Estimated by a model fitted to DFT

According to ML-HSE06, the 1NN complex of the Mg_Hf substitutional defect with a single Ag atom replacing Hf in HfO2 (space group Pca21) has a binding energy (positive if they attract) (between neutral defects) of 1.26 eV.

According to ML-HSE06, the 1NN complex of Sn at a site normally held by C with Zn substituting for Si in 4H-SiC has an energy released by the reaction Sn_C(+1) + Zn_Si(0) → Sn_C–Zn_Si(+1) of 2.4 eV.